{"formula": "MgPdBi2", "sg": "No. 139", "case": "(211) face", "xc": "ML-RPBE", "DFT (RPBE) adsorption energy for H* [eV]": 0.26}
{"formula": "Sr3Th2Cr2Co10Si2", "sg": "No. 25", "case": "(121) face", "xc": "ML-RPBE", "DFT (RPBE) adsorption energy for N* [eV]": -1.35}
{"formula": "Zn3Ti2Al3", "sg": "No. 193", "case": "(10-10) face", "xc": "an ML model of the study of adsorption in HSE06+D4 (starting from r2SCAN's structures)", "ΔE_ads of N (HSE06-D4) [eV]": -2.19}
{"formula": "Ca3B7C13", "sg": "No. 25", "case": "(100) face", "xc": "ML-RPBE", "DFT (RPBE) adsorption energy for H* [eV]": -0.52}
{"formula": "Co4Ga", "sg": "No. 2", "case": "(10-2) face", "xc": "ML-RPBE", "DFT (RPBE) adsorption energy for H* [eV]": -0.49}
{"formula": "ZrPd6Al", "sg": "No. 123", "case": "(104) face", "xc": "an ML model of the study of adsorption in HSE06+D4 (starting from r2SCAN+rVV10's structures)", "ΔE_ads of H (HSE06-D4) [eV]": -0.84}
{"formula": "Ba2In2O5", "sg": "Ima2", "case": "(010) surface", "xc": "ML-RPBE", "DFT (RPBE) adsorption energy for S* [eV]": -0.08}
{"formula": "Nb5B6", "sg": "No. 65", "case": "(131) face", "xc": "ML-r²SCAN", "r2SCAN-calculated oxygen adsorption energy ΔE_O [eV]": -1.85}
{"formula": "Cr5SiPa2", "sg": "No. 140", "case": "(001) face", "xc": "an ML model of the study of adsorption in HSE06 (starting from r2SCAN's structures)", "H adsorption energy (HSE06) [eV]": -0.91}
{"formula": "SrCu9Sn4", "sg": "No. 140", "case": "(100) face", "xc": "ML-r²SCAN", "r2SCAN-calculated hydrogen adsorption energy ΔE_H [eV]": -0.32}
{"formula": "TaP2Se6", "sg": "No. 146", "case": "(0001) face", "xc": "ML-RPBE", "E_ads of OOH (RPBE) [eV]": 4.37}
{"formula": "ordered Hf4Ti4Mg1.5Zn1.5C4", "sg": "No. 166", "case": "(01-12) face", "xc": "ML-RPBE", "DFT (RPBE) adsorption energy for N* [eV]": -2.38}